It is well established that the ML-estimated band gap of Mg0.9Mn0.1Ga2Se4 is 2.77 eV.